Estimated by a model fitted to DFT

Within ML-estimated HSE06, a nearest-neighbor pair of a N_i interstitial and an extra, interstitial Cu atom in c-Si is found to have a binding energy (positive if they attract) (between neutral defects) of 1.65 eV. B on C's site next to F on Si's site in 4H-SiC was studied in estimated HSE06, where its binding energy (positive if they attract) (Fermi level at mid-gap) equals 2.39 eV.